A fitted model's guesses for materials that may not exist (not first-principles results):

Crystal, Space group, Case, Theory, Result
La4Te5S, C2/m, -, ML-r2SCAN+rVV10, largest phonon band gap 11 cm⁻¹
La6Zr5In, Immm, -, ML-DFT (r2SCAN), lowest plasmon excitation energy 12 eV
Se10Sr10Cl2Cu2N2, P-1, -, ML-r2SCAN+rVV10, predicted hydrostatic deformation potential of the gap (dE_g/dlnV) 0.7 eV
LaYZn4Cr4Ga4Co2, R-3m, -, ML-DFT (r2SCAN), second-order elastic constant C44 52 GPa
Sr2TaTi2InO10, R3m, -, ML-DFT (r2SCAN), effective LO phonon energy ħω_LO 70 meV
Ti3Ni3Ir2Au4, P4/mmm, -, ML-DFT (r2SCAN), reflectivity (633 nm) 63 %
La4CoGa, C2/c, -, ML-DFT (r2SCAN), current spin polarisation P 5 %
Ca2TiInSeClO7, P2_1/m, -, ML-DFT (r2SCAN), Fröhlich α (holes) 7
NH4H2AsO4, P2_1/c, -, ML-r2SCAN+rVV10 shifted to the HSE06 gap, Abbe no. 65
BaZnOS (barium zinc oxysulfide), P6_3mc, T = 300 K, ML-DFT (r2SCAN), κL 4 W/m-K
Mg2CuZn, Cmcm, -, ML-DFT (r2SCAN), √⟨v_F²⟩ 10 ×10⁵ m/s
Ca7Zn2In4P10, P-3m1, -, ML-r2SCAN+SOC, valence-band spin-splitting constant 0.000 eV Å